Values estimated by a neural network for possibly hypothetical materials (not simulated directly)

crystal, symmetry, system, theory, remark, result
Pd4Ni3Zn5Nb2Ho2, P4/mmm, (001) facet, ML-DFT-r2SCAN, -, surface energy γ 1.47 J m⁻²
cubic C(110) covered by α-AlAsO4(0001), -, -, ML-r²SCAN+rVV10, this method failed a lab check, interface separation energy 1.12 J m⁻²
ordered Sr0.75Ca0.25WO4, P1, -, ML-r²SCANh, -, high-frequency dielectric constant 3.30
CeHSe, I4_1md, -, ML-DFT-r2SCAN, -, E_f -1.65 eV per atom
Au12AgCu2Mg3, I4mm, -, ML-DFT-r2SCAN, -, bulk modulus 128 GPa
FeMgLa2Sr, P4/mmm, -, ML-DFT-r2SCAN, -, estimated band-gap energy 0.00 eV
RuAl(110) on RhSi(110), -, -, ML-r²SCAN+rVV10, this method failed a lab check, work of interfacial separation per unit area 3.63 J m⁻²
fcc Pb(100)/rhombohedral SrCN2(01-12) Schottky contact, -, -, ML-r²SCAN+rVV10 with HSE06 band edges, this method failed a lab check, n-type barrier height 2.28 eV